Values estimated by a neural network for known or invented materials (not first-principles results).

CsGa3 (I-4m2, tetragonal), (1 0 0) facet; ML-r2SCAN+rVV10; surface energy per unit area 0.63 J/m2